* Na6Ag2PdF18 in Cm: ML-DFT (r2SCAN) pressure coefficient of the band gap dE_g/dP -8 meV/GPa